{"formula": "BaTlAsGe2", "sg": "C2/c", "xc": "ML-DFT (r2SCAN)", "imaginary part of the relative permittivity at 633 nm": 15.0}
{"formula": "monoclinic ZrTiSr", "sg": "P2/m, #10", "xc": "ML-DFT (r2SCAN)", "imaginary part of the relative permittivity at 633 nm": 19.4}
{"formula": "rhombohedral CoPt", "sg": "R-3m, #166", "xc": "ML-DFT (r2SCAN)", "imaginary part of the relative permittivity at 633 nm": 26.0}
{"formula": "CaTi9In3FeNiB2", "sg": "Cmmm", "xc": "ML-DFT (r2SCAN)", "imaginary part of the relative permittivity at 633 nm": 20.9}